Properties predicted by machine learning for real and hypothetical materials:

ML-r2SCAN+U and HSE06 run on MnMoSeO6 (P21212, No. 18) finished: sub-bandgap reflectance = 0.110